Neural-network predictions for real and hypothetical materials

| Compound | Symmetry | Theory | Isochoric specific heat at 298 K [J/(g K)] |
|---|---|---|---|
| ordered GeSe₀.₅S₀.₅ | Pmc2₁, no. 26 | ML-r²SCAN+rVV10 | 0.37 |
| Tl₂TaYBr₈O₂ | C2, no. 5 | ML-r²SCAN+rVV10 | 0.24 |
| Mn₂Sr₂TeN₆I₂ | P2₁/c, no. 14 | ML-r2SCAN | 0.34 |
| LiRb₂PO₄ | Cmc2₁, no. 36 | ML-r2SCAN | 0.53 |
| YAlSO6 | P-31c | ML-r2SCAN | 0.59 |
| PbSi2O6 | C2/c | ML-r2SCAN | 0.42 |
| ZnBe₂Ca₃Se₆ | R3̄m, no. 166 | ML-r2SCAN | 0.40 |
| HfSc₂Ge₄ | C2/m, no. 12 | ML-r²SCAN+rVV10 | 0.29 |